{"formula": "Sb4TeS5", "sg": "P21/m", "xc": "ML-r2SCAN+rVV10", "shear elastic modulus [GPa]": 13.0}